Estimated by a model fitted to DFT

surrogate r2SCAN+rVV10 predicts that a tetragonal CoSn2(110)/orthorhombic PdF4(010) junction (remark: this method failed a lab check: work of separation) has an interfacial work of separation of 4.52 J/m^2.